{"compound": "K3HfZnHg2Se10", "space_group": "P2_1/c, no. 14", "method": "ML-DFT-r2SCAN", "highest zone-centre LO frequency [cm⁻¹]": 262}